Machine-learning estimates (not simulated directly)

| Compound | Symmetry | Functional | Bulk over shear modulus |
|---|---|---|---|
| La4O12Ti3 | P-1, #2 | ML-r2SCAN | 2.19 |
| Ru4Ti3Zn | R-3m, #166 | ML-r2SCAN | 2.35 |
| CuIr2Ta | I4/mmm, #139 | ML-r2SCAN+rVV10 | 2.50 |
| Sn5Te4 | R-3m, #166 | ML-r2SCAN | 1.68 |
| Fe2Ir2MgTi11Tl3Zn | P-4m2, #115 | ML-r2SCAN | 2.21 |
| CoFe2P2W | Pmn2_1, #31 | ML-r2SCAN | 2.03 |
| As16Ba14HgSn5Zn | C2, #5 | ML-r2SCAN | 1.80 |
| BaCo3Sr2 | P1, #1 | ML-r2SCAN | 2.23 |
| BiGaPt9Ta6W3 | C222, #21 | ML-r2SCAN | 2.50 |
| BaPd8P4 | I4/m | ML-r2SCAN | 3.90 |
| Hf3Pt2RhSr3 | I4/mmm, #139 | ML-r2SCAN | 2.32 |
| FeNb3O8 | Cm, #8 | ML-r2SCAN+U | 3.07 |
| Ca3In13 | P4/mmm, #123 | ML-r2SCAN | 3.04 |
| CdMnS2 | Pmn2_1, #31 | ML-r2SCAN+rVV10 | 3.62 |
| BaInMg2Rh | P4/mmm, #123 | ML-r2SCAN | 1.98 |
| Ba2INaO6 | P2_1/c, #14 | ML-r2SCAN | 1.88 |
| Al3Ca2LiRh4 | P4/m, #83 | ML-r2SCAN | 2.62 |
| Ti6CrSb2 | P-62m | ML-r2SCAN | 2.00 |
| BiIrLa3O | P2_1/m, #11 | ML-r2SCAN | 2.18 |
| Y2Zr7N10 | C2/m | ML-r2SCAN | 1.47 |
| InLa2Rh3 | C2/m, #12 | ML-r2SCAN | 3.42 |
| Fe3LaO12Ti4 | Im-3, #204 | ML-r2SCAN+U | 2.14 |
| CaGa2LaPt2 | P-3m1, #164 | ML-r2SCAN | 3.72 |
| Ca4FeO4 | P-1, #2 | ML-r2SCAN+U | 1.82 |
| Ir2Te4Y | I4_1/a, #88 | ML-r2SCAN | 2.53 |
| Al3MgPdPt | P-6m2, #187 | ML-r2SCAN | 2.59 |
| Ag5Mg5Zn2 | R-3m, #166 | ML-r2SCAN | 2.74 |
| Ge4PbSi3 | I-42m, #121 | ML-r2SCAN | 1.43 |
| BaCoF4 | Cmc2_1, #36 | ML-r2SCAN+U | 2.34 |
| SrLaBi | I4/mmm | ML-r2SCAN+rVV10 | 1.59 |
| In2MnMo5 | P2/m, #10 | ML-r2SCAN | 2.10 |
| ZrW2 | Fd-3m | ML-r2SCAN | 2.41 |